Machine-learning estimates, not calculations

crystal  symmetry  case  functional  result
diamond cubic Si  Fd-3m  Pd on Si's site next to interstitial vanadium (V, which isn't a vacancy)  ML-predicted hybrid DFT (HSE06)  E_bind for (Pd_Si-vanadium_i)¹⁺ from Pd_Si⁰ + vanadium_i¹⁺ (energy cost of separating the pair) 1.26 eV
monoclinic ZrO2  P21/c  In_Zr-Si_Zr complex  ML-predicted HSE06  charge-conserving binding energy for In_Zr(-1) + Si_Zr(+1) → In_Zr–Si_Zr(0) 0.6 eV
cubic Y2O3  Ia-3  Ni substituting for Y and Mn on the Y sublattice on neighbouring sites  surrogate HSE06  defect-pair binding energy for Mn_Y(+2) + Ni_Y(+1) → Mn_Y–Ni_Y(+3) 0 eV
hexagonal La2O3  -  nearest-neighbor pair of indium on the lanthanum site and germanium replacing a lanthanum atom  ML-predicted HSE06  fixed-charge binding energy for Ge_La(-3) + In_La(0) → Ge_La–In_La(-3) 0.26 eV
wurtzite GaN  -  Li_i-Li_i pair  ML-predicted HSE06  complex binding energy, Li_i(+1) + Li_i(+1) → Li_i–Li_i(+2) -0.29 eV
wurtzite ZnO  -  antimony in place of one zinc atom beside fluorine on the oxygen site  surrogate HSE06  binding energy of the complex formed via F_O(+1) + Sb_Zn(+3) → F_O–Sb_Zn(+4) -1.63 eV
wurtzite AlN  P63mc  Sr on Al's site next to interstitial H  ML-estimated HSE06  binding energy (attraction positive) for Sr_Al(-1) + H_i(+1) → Sr_Al–H_i(0) 1.68 eV
zircon-type HfSiO4  -  complex of Fe on the Si sublattice and interstitial Na at nearest-neighbour separation  ML-predicted HSE06  charge-neutral pair binding energy 5.82 eV
β-Si3N4  P63/m  Te occupying one N site in the first coordination shell of a single C atom replacing N  ML-HSE06  binding energy (positive if they attract) (between neutral defects) 3.72 eV
zinc-blende GaSb  -  Te substituting for Sb in the first coordination shell of B on the Ga sublattice  estimated HSE06  binding energy in the neutral charge state -0.14 eV
wurtzite BeO  P63mc  nearest-neighbour pair of a vacancy left by a missing O atom and the C_O substitutional defect  ML-HSE06  binding energy (attraction positive) for C_O(+3) + v_O(+2) → C_O–v_O(+5) -2.58 eV
monoclinic HfO2  -  Ta on Hf's site next to interstitial Cu  ML-estimated HSE06  binding energy (positive if they attract) (Fermi level at mid-gap) -0.05 eV
zinc-blende InP  F-43m  substitutional F on the P site adjacent to the N interstitial  ML-predicted HSE06  pair binding energy for a Fermi level at mid-gap 1.93 eV
α-quartz SiO2  -  nearest-neighbour configuration of interstitial Na and the Na_i defect  estimated HSE06  pair binding energy for a Fermi level at the conduction band's bottom 0.22 eV
corundum (Al2O3)  -  Ag on the Al sublattice immediately neighbouring interstitial O  ML-HSE06  binding energy of the complex formed via Ag_Al(0) + O_i(0) → Ag_Al–O_i(0) 1.36 eV
Si2N2O  Cmc21  complex of Ge in place of one Si atom and a N_O substitution  ML-HSE06  binding energy of the pair in charge state 0 0.21 eV
rutile TiO2  -  extra, interstitial carbon atom paired with a copper interstitial  surrogate HSE06  binding energy (positive if they attract) (between neutral defects) 0.86 eV
quartz-type GeO2  -  extra Li atom between lattice sites immediately neighbouring the In_Ge substitutional defect  surrogate HSE06  neutral binding energy 5.21 eV
Hf0.5Zr0.5O2 in hafnia's polar orthorhombic form, with Hf and Zr in alternate (001) planes  -  Be_Hf-Y_Zr pair  ML-estimated HSE06  binding energy of the pair in charge state -1 1.03 eV
tetragonal SrTiO3  I4/mcm  substitutional Cd on the Ti site as a nearest neighbour of Si substituting for Ti  ML-HSE06  stabilization energy of the pair in Cd_Ti(-2) + Si_Ti(0) → Cd_Ti–Si_Ti(-2) 0.06 eV
4H-SiC  -  complex of Se in place of one Si atom and Si in place of one C atom  estimated HSE06  binding energy with the Fermi level at the valence band's top 0.68 eV
bulk 2H-MoS2  -  Ag_Mo-C_i pair  ML-estimated HSE06  binding energy associated with Ag_Mo(-1) + C_i(+1) → Ag_Mo–C_i(0) 2.11 eV
zinc-blende SiGe  F-43m  C on the Si sublattice in the first coordination shell of a single Ni atom replacing Ge, an ordered alloy  ML-estimated HSE06  binding energy of the complex formed via C_Si(0) + Ni_Ge(0) → C_Si–Ni_Ge(0) 0.41 eV
InGaZnO4  P2/m  nearest-neighbour pair of a vacancy on the O sublattice and interstitial Mn, an ordered alloy  ML-HSE06  energy released by the reaction v_O(0) + Mn_i(+1) → v_O–Mn_i(+1) 0.95 eV